Values estimated by a neural network for materials that may not exist (not calculations).

Q: What does ML-r²SCAN and r²SCAN+rVV10 give for ordered KAs0.5P0.5 (P212121, No. 19)?
A: The static dielectric constant is 9.

Task: estimate the ML-r²SCAN+U, with HSE06's ε∞ result for cubic K2Mn2(SO4)3.
Answer: static dielectric constant 8

Q: What does ML-r²SCAN+U and HSE06 give for CsAlCl3·2H2O (Pcca, No. 54)?
A: The static dielectric constant is 6.1.

Q: What does ML-r²SCAN and r²SCAN+rVV10 give for Sb2TeS2 (R3m, No. 160)?
A: The static dielectric constant is 198.

Q: What does ML-r²SCAN and r²SCAN+rVV10 give for Cs6Si2Ge3Te2Se9 (Pnna, No. 52)?
A: The static dielectric constant is 8.

Q: What does ML-r²SCAN and r²SCAN+rVV10 give for CaGa2Te4 (I422, No. 97)?
A: The static dielectric constant is 16.

Q: What does ML-DFT-r2SCAN give for Ra2SrSeO6 (Fm-3m, No. 225)?
A: The static dielectric constant is 16.

Q: What does ML-DFT-r2SCAN give for Ho(TeO3)Cl (Pnma, No. 62)?
A: The static dielectric constant is 10.